Compound, Symmetry, Method, Highest longitudinal phonon frequency at gamma [cm-1]
CoMn₅O₁₂, C2/m, ML-r2SCAN+U+rVV10, 690
Ca₃SF₃, R3̄, ML-DFT (r2SCAN), 411
Sr₅(AsO₄)₃Br, P6₃/m, ML-DFT (r2SCAN), 873
Ba₃AlP₃, P6₃/m, ML-DFT (r2SCAN), 426